Machine-learning estimates, not calculations

With estimated HSE06, we obtain for one Fe atom in an interstitial position and the V_Hf defect on neighbouring sites in monoclinic HfO2 a stabilization energy of the pair in v_Hf(-3) + Fe_i(+2) → v_Hf–Fe_i(-1) of 5.21 eV.

Calculations on N at an interstitial site directly beside a single B atom replacing C in 4H-SiC with estimated HSE06 yield a binding energy evaluated at the conduction band's bottom of -0.34 eV.

Calculations on the first-neighbour pair formed by the V_Zr defect and an interstitial Li atom in monoclinic ZrO2 with ML-HSE06 yield a Fermi-level-dependent binding energy at the conduction band's bottom of 2.89 eV.

With surrogate HSE06, we obtain for Ag on the Si sublattice paired with interstitial Mn at nearest-neighbour distance in silicon a binding energy when E_F lies at the conduction band's bottom of 1.82 eV.

With estimated HSE06, we obtain for substitutional tellurium on the oxygen sublattice paired with interstitial zirconium in HfZrO4 in Pc (an ordered alloy) a binding energy (positive if they attract) (Fermi level at the conduction band's bottom) of 0.6 eV.

With ML-HSE06, we obtain for interstitial K beside a P_Si substitution in α-quartz SiO2 a binding energy (positive if they attract) (between neutral defects) of 3.98 eV.

With ML-estimated HSE06, we obtain for a magnesium atom occupying a boron site next to strontium on the boron site in hexagonal BN a binding energy for all-neutral constituents of 2.22 eV.

Calculations on the nearest-neighbour pair of C on the O sublattice and substitutional Ag on the Al site in alpha-Al2O3 in R-3c with ML-predicted HSE06 yield a binding energy (attraction positive) for Ag_Al(-2) + C_O(-2) → Ag_Al–C_O(-4) of -0.94 eV.